Values estimated by a neural network for real and hypothetical materials (not calculations).

When orthorhombic BaCa₂LaCu₂Rh₂ (Pmmn, #59) is calculated with ML-r2SCAN meta-GGA, the bulk modulus is 36.5 GPa. When triclinic Tl₂Ga₂CoGe₂F₁₈ (P1̄, #2) is calculated with ML-r2SCAN meta-GGA, the energy of formation is -2.58 eV/atom. We ran ML-HSE06 hybrid DFT on a (130) slab of orthorhombic Rb₂MnPo₂ (Ibam, #72) (from the bulk band edges) and found that its ionization energy is 3.59 eV. We ran ML-r2SCAN meta-GGA on orthorhombic La₂Ag₅Zr₃ (Ibam, #72) and found that its predicted band gap is 0.00 eV. We ran ML-r²SCAN+rVV10 with HSE06 band edges on a TiN(001) coating on wolframite-type MgWO₄(010) and found that its electron barrier is 0.25 eV. We ran ML-r2SCAN meta-GGA on tetragonal Pd₆ZnAs (P4/mmm, #123) and found that its bulk modulus is 170 GPa. When the Hg₀.₃₁₂₅Mg₀.₆₈₇₅Se₀.₁₈₇₅Te₀.₈₁₂₅/Hg₀.₁₈₇₅Mg₀.₈₁₂₅Se₀.₆₈₇₅Te₀.₃₁₂₅ heterojunction (substrate: CdTe(001)) is calculated with ML-HSE06 + spin-orbit coupling (remark: this method failed a lab check), the hole barrier from the first layer into the second is 0.25 eV. We ran ML-r²SCAN+rVV10 on amorphous Zr64Hf20Pd16 oxide (remark: a learned potential made the glass) and found that its density is 6.48 g/cm³. We ran ML-r²SCAN+rVV10 on one thorium and one indium atom with their lattice sites swapped in triclinic ThIn₃PbS₇ (P1, #1) (charge: 0) and found that its energy to exchange two nearby atoms is 0.63 eV. When oxygen vacancy hopping in orthorhombic CaHfO₃ (Pnma, #62) (ion charge: -2, path: the easiest) is calculated with ML-HSE06 on a learned potential's paths, the migration barrier is 0.60 eV. We ran ML-r²SCAN+rVV10 on Sr2La5O3P4 (I4/mmm) and found that its shear modulus is 39.1 GPa. We ran ML-r²SCAN+rVV10 on amorphous Hf51Ga33Al16 oxide (remark: a learned potential made the glass) and found that its Young's modulus is 138 GPa. When orthorhombic InBr₂Cl (Cmc2₁, #36) is calculated with ML-r²SCAN+rVV10, the energy of formation is -1.14 eV/atom. We ran ML-r2SCAN meta-GGA on monoclinic Lu₃Ta₂NbC₆ (C2/m, #12) and found that its energy of formation is -0.72 eV/atom. When glassy GaGeAlSnOx (Ga:Ge:Al:Sn = 46:35:12:7) is calculated with ML-r²SCAN+rVV10 (remark: a learned potential made the glass), the formation energy is -1.99 eV/atom. We ran ML-r2SCAN meta-GGA on Sb₃Ir/a-ZrO₂ (remark: a learned potential made the glass) and found that its unrelaxed work of separation is 0.28 J/m². When glassy Fe–Co–Sb–N (44 at.% Fe, 14 at.% Co, 31 at.% Sb and 11 at.% N) is calculated with ML-r2SCAN meta-GGA (remark: a learned potential made the glass), the formation energy is 0.20 eV/atom. When VReY2Te2 (Pmn21) is calculated with ML-r2SCAN meta-GGA, the shear modulus is 38.9 GPa. When orthorhombic SnBrF (Pnma, #62) is calculated with ML-r2SCAN meta-GGA, the static permittivity is 34.7. We ran ML-r2SCAN meta-GGA on monoclinic Ba₁₆ZnSi₁₅ (Cm, #8) and found that its predicted band gap is 0.00 eV. We ran ML-r2SCAN meta-GGA on YZr2ScZn5Ga (P6/mmm) and found that its bulk modulus is 98 GPa. We ran ML-r2SCAN meta-GGA on the (001) surface of Li3Ba2CaBi4 (P-4m2) and found that its surface energy is 0.51 J/m2. When CoIn2Te4 (Cm) is calculated with ML-r2SCAN meta-GGA, the energy of formation is -0.31 eV/atom. We ran ML-r2SCAN meta-GGA on Mg8AlSc3 (P2) and found that its plasma frequency is 3.19 eV. We ran ML-r2SCAN meta-GGA on Sr6La2TlGaSb8 (P21) and found that its energy of formation is -1.14 eV/atom. We ran ML-r2SCAN meta-GGA on monoclinic Pd₂InSi (P2₁/c, #14) and found that its plasma frequency is 4.12 eV. We ran ML-r2SCAN meta-GGA on a (0001) slab of hexagonal Mn₃Cr₂As₅ (P6₃/mmc, #194) and found that its surface energy is 1.05 J/m2. When a (010) slab of triclinic KRb₁₁Al₄F₂₄ (P1, #1) is calculated with ML-r2SCAN meta-GGA, the surface energy is 0.32 J/m2. When triclinic Sb₄O₄BrF₃ (P1̄, #2) is calculated with ML-r²SCAN and r²SCAN+rVV10, the static permittivity is 20.4. When Co on Nb's site in LuNbO4 (P2/c) is calculated with ML-r²SCAN with HSE06 band edges (remark: further charges may be stable), the transition level above valence band (0/-1) is 1.55 eV. We ran ML-r²SCAN with hybrid band edges on a-Ti₀.₇Si₀.₃O₁.₂₂N₀.₅₂ on a MoS₂ monolayer substrate (remark: a learned potential made the glass; this method failed a lab check) and found that its electron barrier is 0.63 eV. When orthorhombic Y₂₄Si₈Ag₃BiAs₁₂ (Pmm2, #25) is calculated with ML-HSE06 hybrid DFT, the predicted band gap is 0.00 eV.